Output of a DFT surrogate for materials that may not exist.

ML-r2SCAN+U run on Ba2NpTiO6 (space group Fm-3m), (111) surface, from the bulk band edges finished: valence band maximum below the vacuum level = 3.20 eV
ML-r2SCAN+rVV10 run on Li2MgSiS2Se2 (space group P2_1) finished: enthalpy of formation = -1.22 eV/atom